Machine-learning estimates, not calculations

At the ML-HSE level, La on Al's site next to Ta on Al's site in α-Al2O3 (R-3c) shows a complex binding energy (positive = bound) for (La_Al-Ta_Al)⁺³ from La_Al⁺¹ + Ta_Al⁺² of -0.25 eV.
According to estimated HSE, calcium substituting for boron adjacent to fluorine substituting for nitrogen in h-BN has a complex binding energy (positive = bound) for (Ca_B-F_N)⁻¹ from Ca_B⁻¹ + F_N⁰ of 2.93 eV.
According to surrogate HSE, boron substituting for carbon adjacent to sodium in an interstitial position in 4H-SiC has a complex binding energy (positive = bound) for (B_C-Naᵢ)⁰ from B_C⁻¹ + Naᵢ⁺¹ of 0.85 eV.
According to surrogate HSE, Nb on Hf's site next to interstitial vanadium (V, which isn't a vacancy) in monoclinic HfO2 (P21/c) has a complex binding energy (positive = bound) for (Nb_Hf-vanadiumᵢ)⁰ from Nb_Hf⁰ + vanadiumᵢ⁰ of 0.64 eV.
According to surrogate HSE, scandium substituting for tungsten adjacent to tantalum substituting for tungsten in 2H-WSe₂ (P6₃/mmc, No. 194) has a complex binding energy (positive = bound) for Fermi energy at mid-gap of -0.52 eV.
According to ML-estimated HSE, magnesium substituting for gallium adjacent to chlorine in an interstitial position in CuAu-type In₀.₅Ga₀.₅As (ordered alloy phase) has a complex binding energy (positive = bound) for neutral pair from neutral constituents of 1.23 eV.
At the ML-estimated HSE level, lanthanum substituting for tin adjacent to niobium substituting for tin in rutile SnO₂ (P4₂/mnm, No. 136) shows a complex binding energy (positive = bound) for (La_Sn-Nb_Sn)⁰ from La_Sn⁻¹ + Nb_Sn⁺¹ of 0.8 eV.
At the ML-estimated HSE level, calcium substituting for indium adjacent to sulfur substituting for oxygen in bixbyite In₂O₃ (Ia-3, No. 206) shows a complex binding energy (positive = bound) for (Ca_In-S_O)⁻¹ from Ca_In⁻¹ + S_O⁰ of 0.06 eV.
At the ML-estimated HSE level, hafnium substituting for indium adjacent to niobium substituting for zinc in ZnGaInO₄ (P2/m, No. 10) (ordered alloy phase) shows a complex binding energy (positive = bound) for (Hf_In-Nb_Zn)⁺³ from Hf_In⁺¹ + Nb_Zn⁺² of -0.38 eV.
At the surrogate HSE level, N on As's site next to Na on Ga's site in zinc-blende GaAs (F-43m) shows a complex binding energy (positive = bound) for (N_As-Na_Ga)⁻² from N_As⁰ + Na_Ga⁻² of 0.92 eV.
At the ML-HSE level, a substitutional arsenic dopant adjacent to a substitutional gallium dopant in cubic diamond (C) shows a complex binding energy (positive = bound) for (As_C-Ga_C)⁺² from As_C⁺¹ + Ga_C⁺¹ of 0.09 eV.
At the ML-estimated HSE level, strontium substituting for zirconium adjacent to nickel in an interstitial position in monoclinic ZrO₂ shows a complex binding energy (positive = bound) for Fermi level at the host's own trapped hole's level of -0.45 eV.